Estimates, from a fitted model

Columns: ML-estimated elastic constant c11 [GPa]; ML-estimated thermal conductivity [W/(cm K)]; ML-estimated compression modulus [GPa]; ML-estimated hardness [GPa]; ML-estimated Debye characteristic temperature [kelvin]
intermetallic MnCu₂Hg: 110 0.377 98 1.96 215
Zr₃B (zirconium boride): 190 0.139 115 6.6 341
Cr2CuP2O7: 180 0.0345 92 9.2 492
YSe₀.₀₁O₁.₃₉H₀.₂: 230 0.0359 136 8.7 470
CsK₃Cr₂O₈ (cesium potassium chromium oxide): 50 0.0147 27.2 1.71 255
PbMg₀.₄₅Nb₀.₅₅O₃ (lead magnesium niobium oxide): 170 0.0157 113 6.0 342
KZnBr₃ (potassium zinc bromide): 26 0.0058 14.3 0.485 145
Nb₅InN₂ (niobium indium nitride): 340 0.132 213 7.0 379
intermetallic YbZn₃: 110 0.282 64 3.07 264
intermetallic Ti₀.₂₉V₀.₇₁: 170 0.144 140 3.95 325
Na₀.₅Ag₀.₅Cl (sodium silver chloride): 53 0.0096 32.3 0.168 209
MgClF (P4/nmm): 110 0.056 53 1.77 432
Be₂SeO₄: 130 0.0452 60 6.3 485
intermetallic MgFe₂: 160 0.212 101 4.52 409
intermetallic Al₁.₁Pt₂.₉: 340 0.220 245 4.22 300